README: all listed values are machine-learned estimates of what the stated method would give and should not be cited as calculations or measurements. Some random noise has been added.

Evaluating the binding energy (energy released when two neutral defects form a neutral pair) for the Cr interstitial and a single Na atom replacing Si in adjacent positions in the SiGe, ordered as zinc blende (the real alloy is random) lattice with ML-predicted HSE06 gives 2.1 eV.
Q: What is the ML-predicted HSE06 capture energy (drop in energy on adding one neutral interstitial to the neutral cluster) for interstitial Nb added to a vacancy whose nearest neighbours include three Bi in silicon? A: about 1.57 eV.
ML-predicted HSE06 puts the total vacancy-dopant binding energy for a vacancy with three S and one In on neighbouring lattice sites in germanium (remark: all defects neutral) at 6.8 eV.
ML-predicted HSE06 attachment energy (one extra neutral interstitial joining a neutral cluster, positive if bound) for Ru at an interstitial site attached to the SbV cluster in Si (Fd-3m): 3.5 eV.
What does ML-predicted HSE06 give for the defect-pair binding energy of Nb occupying one Ge site and Ti substituting for Ge on neighbouring sites in Ge (remark: all defects neutral)? about 0.5 eV.
The ML-predicted HSE06 result for the pair dissociation energy (energy needed to split the neutral pair into isolated neutral defects) of the Sc_i defect immediately neighbouring the Cd-on-Ge substitution in SiGe, ordered as zinc blende (the real alloy is random) is 2.41 eV.
The value we adopt for the ML-predicted HSE06 binding energy (neutral pair relative to its separate neutral parts, positive if bound) of substitutional Ag on the Si site directly beside a single Cd atom replacing Si in SiGe is 0.2 eV.
